Surrogate-model predictions

* wurtzite GaN, Hf on the Ga site paired with Sn replacing a Ga atom: ML-HSE06 binding energy for all-neutral constituents -0.31 eV
* zinc-blende GaAs in F-43m, nearest-neighbour pair of one Mo atom in place of a host Ga atom and N on the As sublattice: ML-HSE06 binding energy (positive if they attract) (Mo_Ga(0) + N_As(0) → Mo_Ga–N_As(0)) 0.45 eV
* wurtzite BeO in P63mc, Ca_Be-Sc_Be complex: ML-estimated HSE06 binding energy in the neutral charge state 0.47 eV
* β-Ga2O3, F interstitial beside Ge on the Ga site: ML-predicted HSE06 binding energy (positive if they attract) (Ge_Ga(+1) + F_i(0) → Ge_Ga–F_i(+1)) -0.07 eV
* bulk 2H-WS2, B_W-Cl_S pair: ML-predicted HSE06 binding energy (positive if they attract) (between neutral defects) 2.14 eV
* c-Si, Sb on the Si sublattice and Pd at a site normally held by Si on neighbouring sites: ML-predicted HSE06 binding energy for E_F pinned at the valence band's top -0.18 eV
* 4H-SiC in #186, interstitial copper complexed with a vanadium substitutional on silicon: ML-HSE06 association energy ((vanadium_Si–Cu_i) (q = 0) formed from vanadium_Si (q = -1) + Cu_i (q = +1), > 0 is attractive) 1.29 eV
* α-Al2O3, Zr at a site normally held by Al in the first coordination shell of the Be interstitial: estimated HSE06 binding energy evaluated at the valence band's top -0.75 eV
* bixbyite In2O3, Te_O-W_In complex: ML-estimated HSE06 complex binding energy for total charge +7 -2.65 eV
* crystalline InGaZnO4, with Ga and Zn ordered in rows, O on Zn's site next to a vacancy of Zn: estimated HSE06 complex binding energy with E_F at the valence band's top -0.12 eV
* Hf0.5Zr0.5O2 in hafnia's polar orthorhombic form, with Hf and Zr in alternate (001) planes, B-on-Hf substitution paired with an interstitial Hf atom at nearest-neighbour distance: ML-estimated HSE06 binding energy (positive if they attract) (Fermi level at the host's own trapped hole's level) 1.63 eV
* polar orthorhombic HfO2 in #29, vanadium at an interstitial site next to Li at the Hf position: ML-predicted DFT-HSE06 pairing energy (energy cost of separating the pair) for Li(Hf)[−3] + vanadium(i)[0] -> (Li(Hf)-vanadium(i))[−3] 0.84 eV
* monoclinic ZrO2, N on the O site paired with P substituting for O: ML-predicted HSE06 binding energy at E_F = the conduction band's bottom -0.12 eV
* β-Si3N4 in P63/m, Si at a site normally held by N adjacent to Sn on the Si sublattice: ML-HSE06 association energy for Si_N(+1) + Sn_Si(0) → Si_N–Sn_Si(+1) 0.69 eV
* diamond (C), single Cl interstitial with As occupying one C site as its nearest neighbour: ML-predicted HSE06 binding energy (Fermi level at the valence band's top) -1.17 eV
* diamond-cubic Ge, interstitial Mn next to interstitial O: surrogate HSE06 reaction energy gain for Mn_i(+2) + O_i(0) → Mn_i–O_i(+2) 0.54 eV
* zinc-blende InP, Al on In's site next to interstitial H: ML-estimated HSE06 charge-conserving binding energy for Al_In(0) + H_i(-1) → Al_In–H_i(-1) 0.21 eV
* cubic Sc2O3 in Ia-3, F replacing an O atom next to Te in place of one O atom: ML-predicted HSE06 neutral-state association energy 0.64 eV
* BN in F-43m, niobium at a boron site beside substitutional germanium on the boron sublattice: ML-estimated HSE06 binding energy evaluated at the valence band's top -1.37 eV
* hexagonal La2O3 in P-3m1, extra Be atom between lattice sites next to Na at a site normally held by La: ML-predicted HSE06 binding energy of the pair in charge state 0 1.19 eV
* bulk 2H-MoS2, single Fe atom replacing Mo and interstitial S side by side: ML-HSE06 binding energy of the complex formed via Fe_Mo(0) + S_i(+2) → Fe_Mo–S_i(+2) 0.38 eV
* cuprite Cu2O, complex of yttrium on the copper site and a lithium interstitial: ML-predicted HSE06 Fermi-level-dependent binding energy at the valence band's top -2.49 eV
* alpha-quartz SiO2 in P3221, C_O-Se_O complex: ML-predicted HSE06 binding energy of the complex formed via C_O(-1) + Se_O(0) → C_O–Se_O(-1) 0.96 eV
* SiGe, ordered as zinc blende (the real alloy is random), Sn on the Ge sublattice and Br at a site normally held by Si side by side: ML-HSE06 binding energy at E_F = the valence band's top 0.18 eV
* zinc-blende BAs, Y-on-B substitution next to substitutional Cl on the As site: estimated HSE06 E_B (neutral) 1.16 eV
* rutile GeO2, first-neighbour pair formed by a single O vacancy and substitutional W on the Ge site: ML-HSE06 pair binding energy (W_Ge(0) + v_O(0) → W_Ge–v_O(0)) 1.23 eV